Surrogate-model predictions

crystal & theory & remark & interface separation energy [J/m^2] \\
\hline
PtAl(111) grown on Li$_{2}$S(111) & surrogate r2SCAN+rVV10 & this method failed a lab check: work of separation & 1.31 \\
Ti(10$\bar{1}$0) grown on Co$_{2}$Si(001) & surrogate r2SCAN+rVV10 & - & 4.96 \\
HfMo$_{2}$(110) grown on Ba$_{3}$SnO(110) & surrogate r2SCAN+rVV10 & - & 1.7 \\
Pd(100) grown on Na$_{2}$Se(111) & surrogate r2SCAN+rVV10 & this method failed a lab check: work of separation & 0.85 \\
NiS(11$\bar{2}$0) grown on ZrRu(100) & surrogate r2SCAN+rVV10 & - & 3.65 \\
Sr(10$\bar{1}$0) grown on YGa$_{2}$(10$\bar{1}$1) & surrogate r2SCAN+rVV10 & - & 1.5 \\
Fe(110) grown on Co$_{2}$MnAl(111) & surrogate r2SCAN+rVV10 & - & 5.01 \\
Ca$_{4}$P$_{2}$O(110) grown on Ba$_{3}$P$_{4}$(010) & surrogate r2SCAN+rVV10 & - & 0.98 \\
Pnma HfSi(110) on Im-3m Nb(110) & surrogate r2SCAN+rVV10 & - & 3.69 \\
TaSb$_{2}$(20$\bar{1}$) grown on Zr$_{2}$Ni(211) & surrogate r2SCAN+rVV10 & - & 2.68 \\
NbAs(101) grown on PtS(100) & surrogate r2SCAN+rVV10 & this method failed a lab check: work of separation & 2.33 \\
TiTc(111) grown on ScRh$_{3}$(110) & surrogate r2SCAN+rVV10 & - & 5.25 \\